Machine-learning estimates, not calculations

| formula | symmetry | case | theory | migration barrier [eV] |
|---|---|---|---|---|
| diamond-cubic Ge | Fd-3m | vacancy-assisted diffusion of substitutional oxygen on germanium sites, -2 charge state | estimated HSE | 1.29 |
| Si | Fd-3m | W migration by the interstitial mechanism, diamond-cubic, charge +1 | ML-estimated r²SCAN | 1.78 |
| wurtzite BeO | P63mc | diffusion of interstitial scandium, +3 charge state | surrogate r²SCAN | 1.95 |
| rhombohedral LaAlO3 | R-3c | diffusion of interstitial bromine, +1 charge state | estimated r²SCAN | 1.31 |
| bixbyite Sc2O3 | Ia-3 | diffusion of interstitial platinum, +2 charge state | ML-predicted r²SCAN | 2.03 |
| 3C-SiC | F-43m | vacancy-assisted diffusion of substitutional zirconium on silicon sites, neutral | surrogate r²SCAN | 5.26 |
| zinc-blende ZnTe | F-43m | diffusion of interstitial indium, +3 charge state | ML-predicted r²SCAN | 1.17 |
| anatase TiO2 | I41/amd | vacancy-assisted diffusion of substitutional antimony on titanium sites, -3 charge state | estimated HSE | 2.72 |